ML estimates for possibly hypothetical materials (not simulated directly).

Calculations on HfSn3O8 [P2/c] (at 300 K) with ML-DFT (r2SCAN) yield a wave-like tunneling share of κ_L in percent of 2.1.
Calculations on Ba2Y3Si3O12F [P63/m] (at 300 K) with ML-DFT (r2SCAN) yield a wave-like tunneling share of κ_L in percent of 16.3.
With ML-DFT (r2SCAN), we obtain for As₂MgSnO₆ [No. 146] (evaluated at temperature T = 300 K) a wave-like tunneling share of κ_L in percent of 3.1.
Calculations on ZnInGeN₃ [No. 8] (evaluated at temperature T = 300 K) with ML-r2SCAN+rVV10 yield a wave-like tunneling share of κ_L in percent of 0.1.
With ML-r2SCAN+U, we obtain for Ca₂CoO₂Cl₂ [No. 139] (evaluated at temperature T = 300 K) a wave-like tunneling share of κ_L in percent of 9.5.
Calculations on Na₂Cd₃CuB₂O₈ [No. 42] (evaluated at temperature T = 300 K) with ML-DFT (r2SCAN) yield a wave-like tunneling share of κ_L in percent of 19.7.
Calculations on Mn₃InMoF₁₅ [No. 2] (evaluated at temperature T = 300 K) with ML-r2SCAN+U yield a wave-like tunneling share of κ_L in percent of 33.4.
With ML-DFT (r2SCAN), we obtain for CuZrIn2O7 [C2] (at 300 K) a wave-like tunneling share of κ_L in percent of 14.3.
With ML-DFT (r2SCAN), we obtain for Al3InSb4Ru4O24 [P42nm] (at 300 K) a wave-like tunneling share of κ_L in percent of 2.4.
With ML-r2SCAN+U, we obtain for RaFeP₂O₇ [No. 156] (evaluated at temperature T = 300 K) a wave-like tunneling share of κ_L in percent of 17.3.
With ML-r2SCAN+U, we obtain for RaCr₂F₆ [No. 12] (evaluated at temperature T = 300 K) a wave-like tunneling share of κ_L in percent of 29.0.
With ML-r2SCAN+rVV10, we obtain for MnZn₂HgSe₄ [No. 122] (evaluated at temperature T = 300 K) a wave-like tunneling share of κ_L in percent of 6.1.
With ML-DFT (r2SCAN), we obtain for Nb2Ni2GaBi [I-42d] (at 300 K) a wave-like tunneling share of κ_L in percent of 2.0.
With ML-DFT (r2SCAN), we obtain for Al₄O₅ [No. 15] (evaluated at temperature T = 300 K) a wave-like tunneling share of κ_L in percent of 2.8.
Calculations on AgCoS₂ [No. 194] (evaluated at temperature T = 300 K) with ML-DFT (r2SCAN) yield a wave-like tunneling share of κ_L in percent of 0.3.
With ML-r2SCAN+rVV10, we obtain for Cs₂Mg₃SnAs₄ [No. 8] (evaluated at temperature T = 300 K) a wave-like tunneling share of κ_L in percent of 4.2.